Estimates, from a fitted model

compound | ML-estimated linear thermal expansion coefficient [10⁻⁶/K]
Zn2Fe2O7 (zinc iron oxide) is 9.6
KMg2Ni3O8 (potassium magnesium nickel oxide) is 12.0
F is 44.1
Li5GaTe4 (lithium gallium telluride) is 21.5
KBIBr3 is 38.2
Ag-Bi-Mo-Au compound Ag2BiMoAu3 is 14.2
La0.95Cs0.05AgSb2 is 15.4
Ir0.89Re0.11 (P63/mmc) is 6.1
V0.2Fe1.8N0.65C0.27 is 11.9
InSnSe3 (indium tin selenide) is 12.5
Cu2SiO4 is 9.2
V0.85Nb0.15B1.99 (vanadium niobium boride) is 6.8
Eu3NbN3O is 11.1
FeRh2Se4 (iron rhodium selenide) is 12.5
Pt-Ir compound Pt0.06Ir0.94 is 6.5
Nb3Te2F23 is 26.3
Ti-Mn-Zn-Al compound TiMn1.98Zn0.02Al is 13.9
Y2ReN2 (yttrium rhenium nitride) is 8.4
SrGdNiS4 (strontium gadolinium nickel sulfide) is 14.2
HoFe6Co3HO14 is 9.3
Zn2.99Y0.01Sb2 (zinc yttrium antimonide) is 17.8
Cu0.98Au0.02 is 16.3
CsNaYBO4 is 14.7
Na24Ge136 is 13.5
Lu2Zr2O7 (lutetium zirconium oxide) is 9.0
Cs4Eu2O5 (cesium europium oxide) is 18.6
Ti3Si0.45Sn0.55C2 is 9.2
Fe2SiO5 is 8.1
SrTl2Se4 (strontium thallium selenide) is 17.8
In0.97Ga0.03 is 29.8
ZrAl0.03P0.97 (zirconium aluminum phosphide) is 9.9
Rb24Si136 (rubidium silicide) (#227) is 8.6